ML estimates for known or invented materials.

copper indium telluride (CuIn8Te8) [Cmm2] | ML-DFT-r2SCAN | total DOS at the Fermi energy: 0.194 per eV per atom